Learned estimates of DFT results for materials that may not exist

Q: What does ML-DFT (r2SCAN) give for Ir$_{2}$FeGa (P4/mmm)?
A: The unscreened free-electron (Drude) plasma energy is 3.10 eV.

Q: What does ML-r²SCAN+rVV10 with HSE06 band edges give for Cd on Be's site in MgBeCd2Po4 (I-42m) (in the growth that favours it most) (remark: further charges may be stable)?
A: The defect formation energy of the 0 charge state for E$_{F}$ at the valence band edge is -0.04 eV.

Q: What does ML-DFT (r2SCAN) give for K2Au7Cd12 (P-6)?
A: The ħω_p,min is 3.82 eV.

Q: What does ML-DFT (r2SCAN) give for Sr$_{2}$Pu$_{2}$Zn (I4/mmm)?
A: The ε$_{2}$ at 1.25 eV excluding the intraband (Drude) term is 27.9.

Q: What does ML-DFT (r2SCAN) give for Sr$_{5}$Ca$_{2}$Tl$_{3}$Ga$_{6}$Tc (C2/m)?
A: The ε$_{2}$ at 5 eV excluding the intraband (Drude) term is 4.90.

Task: estimate the ML-r²SCAN and HSE06 result for SrAuF$_{5}$ (Cm).
Answer: highest infrared-active longitudinal optical mode frequency 644 cm^-1

Task: estimate the ML-r²SCAN+U result for Ba$_{2}$MnIrO$_{6}$ (Fm-3m).
Answer: energy difference from the first conduction band to the next with the same spin 0.09 eV

Task: estimate the ML-HSE06 with spin–orbit coupling result for GaAs0.25Sb0.75/Al0.5625Ga0.4375As0.6875P0.3125 on AlP(110).
Answer: predicted bandgap of GaAs$_{0.25}$Sb$_{0.75}$ 0.302 eV